Estimates from a network trained on simulations for known or invented materials (not first-principles results).

When the lithium niobium nitride LiNbN<sub>2</sub> (space group R-3m) (temperature: 300 K) is calculated with ML-r2SCAN, the lattice thermal conductivity without isotope scattering is 6 W m⁻¹ K⁻¹.

We ran ML-r2SCAN on SrLaMgSbO6 (space group P-1) (temperature: 300) and found that its average LTC at 300 K excluding isotope scattering, from r2SCAN Boltzmann transport calculations is 3 W m⁻¹ K⁻¹.

We ran ML-r2SCAN+U on GeO<sub>6</sub>TiY<sub>2</sub> (space group P-4) (temperature: 300 K) and found that its lattice thermal conductivity without isotope scattering is 3.0 W m⁻¹ K⁻¹.

We ran ML-r2SCAN+rVV10 on the lithium barium plutonium telluride LiBaPuTe<sub>3</sub> (space group Cmcm) (temperature: 300 K) and found that its lattice thermal conductivity without isotope scattering is 1.7 W m⁻¹ K⁻¹.

When As<sub>4</sub>S<sub>3</sub>Se<sub>3</sub> (space group P6<sub>3</sub>/mmc) (temperature: 300) is calculated with ML-r2SCAN+rVV10, the average LTC at 300 K excluding isotope scattering, from r2SCAN Boltzmann transport calculations is 1.5 W m⁻¹ K⁻¹.

When the magnesium phosphide MgP<sub>2</sub> (space group P4<sub>3</sub>2<sub>1</sub>2) (temperature: 300) is calculated with ML-r2SCAN+rVV10, the average LTC at 300 K excluding isotope scattering, from r2SCAN Boltzmann transport calculations is 12 W m⁻¹ K⁻¹.

We ran ML-r2SCAN on RbPbAsO4 (space group P21/m) and found that its average LTC at 300 K excluding isotope scattering, from r2SCAN Boltzmann transport calculations is 0.7 W m⁻¹ K⁻¹.

When the scandium gallium oxide Sc<sub>3</sub>Ga<sub>5</sub>O<sub>12</sub> (space group R3) (temperature: 300) is calculated with ML-r2SCAN, the average LTC at 300 K excluding isotope scattering, from r2SCAN Boltzmann transport calculations is 7 W m⁻¹ K⁻¹.

We ran ML-r2SCAN+rVV10 on As<sub>3</sub>FrP<sub>2</sub>PaTl<sub>3</sub> (space group Cm) (temperature: 300) and found that its average LTC at 300 K excluding isotope scattering, from r2SCAN Boltzmann transport calculations is 0.7 W m⁻¹ K⁻¹.

We ran ML-r2SCAN on the strontium yttrium zinc oxide SrY<sub>2</sub>ZnO<sub>5</sub> (space group Pnma) (temperature: 300 K) and found that its lattice thermal conductivity without isotope scattering is 3.2 W m⁻¹ K⁻¹.

When Tm2GeO5 (space group P21/c) (at 300 K) is calculated with ML-r2SCAN, the lattice thermal conductivity without isotope scattering is 3.2 W m⁻¹ K⁻¹.

When the lanthanum bismuth oxide LaBiO<sub>3</sub> (space group P6<sub>3</sub>cm) (temperature: 300 K) is calculated with ML-r2SCAN, the lattice thermal conductivity without isotope scattering is 4 W m⁻¹ K⁻¹.

We ran ML-r2SCAN+rVV10 on As<sub>2</sub>Te<sub>3</sub> (arsenic telluride) (space group Cmc2<sub>1</sub>) (temperature: 300) and found that its average LTC at 300 K excluding isotope scattering, from r2SCAN Boltzmann transport calculations is 1.1 W m⁻¹ K⁻¹.

When Mg<sub>3</sub>S<sub>2</sub>Te (space group Immm) (temperature: 300 K) is calculated with ML-r2SCAN+rVV10, the lattice thermal conductivity without isotope scattering is 4 W m⁻¹ K⁻¹.

We ran ML-r2SCAN+U on triclinic Ho₂Co(SO₄)₂(SeO₃)₂ (space group P1̄) (at T = 300 K) and found that its lattice thermal conductivity without isotope scattering is 1.5 W m⁻¹ K⁻¹.

We ran ML-r2SCAN+U on the strontium cobalt ruthenium oxide Sr<sub>6</sub>Co<sub>3</sub>RuO<sub>12</sub> (space group R32) (temperature: 300 K) and found that its lattice thermal conductivity without isotope scattering is 3.1 W m⁻¹ K⁻¹.

When RaSr3S4 (space group P4/mmm) (at 300 K) is calculated with ML-r2SCAN+rVV10, the lattice thermal conductivity without isotope scattering is 5 W m⁻¹ K⁻¹.

We ran ML-r2SCAN on BaS<sub>6</sub>Sb<sub>2</sub>Sn (space group P2<sub>1</sub>/c) and found that its average LTC at 300 K excluding isotope scattering, from r2SCAN Boltzmann transport calculations is 0.8 W m⁻¹ K⁻¹.

When the thallium zinc sulfide Tl<sub>2</sub>Zn<sub>3</sub>S<sub>4</sub> (space group Ibam) (temperature: 300 K) is calculated with ML-r2SCAN+rVV10, the lattice thermal conductivity without isotope scattering is 0.7 W m⁻¹ K⁻¹.

When As<sub>2</sub>Ba<sub>2</sub>Fe<sub>2</sub>O (space group C2/m) (temperature: 300 K) is calculated with ML-r2SCAN, the lattice thermal conductivity without isotope scattering is 4 W m⁻¹ K⁻¹.

When CaNiO2 (space group P4/mmm) (at 300 K) is calculated with ML-r2SCAN, the lattice thermal conductivity without isotope scattering is 16 W m⁻¹ K⁻¹.

When the copper molybdenum tungsten oxide Cu<sub>8</sub>MoW<sub>3</sub>O<sub>16</sub> (space group Pmn2<sub>1</sub>) (temperature: 300 K) is calculated with ML-r2SCAN, the lattice thermal conductivity without isotope scattering is 0.7 W m⁻¹ K⁻¹.

When orthorhombic rubidium molybdate (space group Pnma) (temperature: 300) is calculated with ML-r2SCAN+rVV10, the average LTC at 300 K excluding isotope scattering, from r2SCAN Boltzmann transport calculations is 0.6 W m⁻¹ K⁻¹.

When Bi<sub>2</sub>S<sub>3</sub> (bismuth sulfide) (space group R-3) (temperature: 300 K) is calculated with ML-r2SCAN, the lattice thermal conductivity without isotope scattering is 1.3 W m⁻¹ K⁻¹.